# Learned estimates of DFT results for real and hypothetical materials

Ge substituting for Ga (GeGa) in AsGa2P [R3m, #160] (at the defect's most favorable μ limit) was studied in ML-r2SCAN with HSE06 band edges (remark: further charges may be stable), where its ΔE_f(q = 0) with the Fermi energy at the VBM equals 1.32 eV.